Predictions of a model fitted to DFT for known or invented materials (not first-principles results):

With ML-r2SCAN, we obtain for monoclinic GaAlS3 in C2/m, No. 12 a bulk modulus of 43 GPa.
With ML-r2SCAN, we obtain for Sc4TlS2 in Cmcm a bulk modulus of 88 GPa.
Calculations on cubic Ag12NbTa3Te16 in P-43m, No. 215 with ML-r2SCAN yield a bulk modulus of 19 GPa.
Calculations on tetragonal W2NiGaV2 in I-4m2, No. 119 with ML-r2SCAN yield a bulk modulus of 233 GPa.
Calculations on orthorhombic Ta2O3Pd3 in Pmmm, No. 47 with ML-r2SCAN yield a bulk modulus of 215 GPa.
With ML-r2SCAN, we obtain for tetragonal HgCs2Ge16Te22 in I-42m, No. 121 a bulk modulus of 19 GPa.
With ML-r2SCAN, we obtain for cubic Co2VTi3O in Fd-3m, No. 227 a bulk modulus of 196 GPa.
With ML-r2SCAN, we obtain for CaPt6B4 in P-3m1 a bulk modulus of 187 GPa.